## PtTe2/1L-phosphorene
ML-r2SCAN+rVV10 results
work of separation without relaxation: 0.33 J/m^2

## Pt2RhSc5 (Pbam), (120) slab
ML-DFT-PBEsol results
E_surf: 1.42 J/m^2

## La2Se3 (C2/m), La vacancy, in the growth that favours it most
ML-r2SCAN with HSE06 band edges results
remark: further charges may be stable
ΔHf (EF = E_VBM + Eg/2): 1.91 eV

## NiAl (110)/hexagonal MoTe2 (0001)
ML-r2SCAN+rVV10 with HSE06 band edges results
remark: this method failed a lab check
n-type Schottky barrier height: 0.40 eV

## Rh3Ga4Zn4Mg4 (Pnma)
ML-r2SCAN, quasi-harmonic to first order results
αV/3 at 300 K (r2SCAN): 15.5 ppm/K

## PdSiS3 (Pmma)
ML-DFT-HSE06 results
high-frequency dielectric constant: 5.87

## film of CuZn (110) on rock salt-structured SrO (110)
ML-r2SCAN+rVV10 with HSE06 band edges results
n-type Schottky barrier height: 1.69 eV

## CuAl2 on N-terminated diamond(001)
ML-DFT-r2SCAN results
areal energy density of the interface: 1.85 J/m^2

## Nb2LuRb3O8 (P-3m1)
ML-DFT-r2SCAN results
high-frequency dielectric constant: 3.07

## ThTe2 (Fd-3m), (100) surface
an ML model of the study of adsorption in HSE06+D4 (starting from r2SCAN's structures) results
energy of adsorption of nitrogen from D4-corrected HSE06: 0.36 eV

## Zr2AgB3 (R3m), (0001) surface
ML-DFT-r2SCAN results
work function φ: 3.62 eV

## Pt2IrCo10FeV2 (C2/m)
ML-DFT-r2SCAN results
plasma energy: 3.46 eV

## Au8Ag3Mg2Hf2 (Imm2)
ML-DFT-r2SCAN results
plasma energy: 4.30 eV

## NbRh on ZnO(0001)
ML-DFT-r2SCAN results
areal energy density of the interface: -1.21 J/m^2

## TcLiKF6 (P-31c)
ML-DFT-HSE06 results
predicted electronic band gap: 4.57 eV

## Al20Ga4Fe7 (Pm-3)
ML-DFT-r2SCAN results
formation energy: -0.15 eV per atom

## K2BeGe4O10 (P21/c)
ML-DFT-r2SCAN results
average electron effective mass: 0.48 mₑ

## 3C-SiC (110) with a CaGe2 overlayer
ML-r2SCAN with HSE06 band edges results
remark: this method failed a lab check
n-type Schottky barrier height: 0.71 eV

## NaSi3Ag7Se10 (P-1)
ML-DFT-HSE06 results
predicted electronic band gap: 1.73 eV

## ZrGa2BaO6 (P-1)
ML-DFT-r2SCAN results
static εr: 12.9

## Sr2YIn3 (Cmmm)
ML-DFT-r2SCAN results
plasma energy: 3.87 eV

## Pmc21 ScAlN2(010) [wurtzite (10-10)] on Pnma BaBr2(100)
ML-r2SCAN+rVV10 results
remark: this method failed a lab check
work per unit area to separate the interface into two free surfaces: 0.70 J/m^2

## amorphous gallium-indium-tellurium-selenium (17 at.% Ga, 4 at.% In, 24 at.% Te and 55 at.% Se)
ML-r2SCAN+rVV10 results
remark: a learned potential made the glass
elastic modulus: 22.2 GPa

## amorphous phosphorus-carbon-hydrogen (22 at.% P, 45 at.% C and 33 at.% H, ρ = 2.372 g/cm³)
ML-r2SCAN+rVV10 results
remark: a learned potential made the glass
elastic modulus: 199 GPa

## C7H7BIr3 (R-3m)
ML-DFT-HSE06 results
predicted electronic band gap: 0.24 eV

## stannic selenide (P-3m1), Sb_Sn defect
ML-r2SCAN+rVV10 with HSE06 band edges results
remark: further charges may be stable
E(0/+) - E_VBM: 0.80 eV

## BaCa(SiO3)2 (P-1), interstitial O
ML-r2SCAN with HSE06 band edges results
remark: further charges may be stable
E(0/+) - E_VBM: 1.04 eV

## Ti3Tc/HfO2
ML-DFT-r2SCAN results
remark: a learned potential made the glass; this method failed a lab check
Φm,eff: 3.58 eV

## film of W (110) on C49-structured ZrSi2 (001)
ML-r2SCAN+rVV10 results
remark: this method failed a lab check
reversible work per unit area to separate the interface into two free surfaces: 4.25 J/m^2

## Ba5(BO3)3(GeN) (C2221)
ML-DFT-r2SCAN results
static εr: 14.1

## In2AsP (001) with a VPt overlayer
ML-DFT-r2SCAN results
areal energy density of the interface: 0.74 J/m^2

## MgCa2SrF8 (P2/m)
ML-r2SCAN0 results
formation energy: -3.92 eV per atom